# Values estimated by a neural network for known or invented materials

[ML-r²SCAN] amorphous Ni–N (54 at.% Ni and 46 at.% N) (remark: a learned potential made the glass): formation energy = 0.20 eV atom⁻¹
[ML-r²SCAN] a-HfSiO4 with a ScV metal gate (remark: a learned potential made the glass; this method failed a lab check): effective work function = 3.73 eV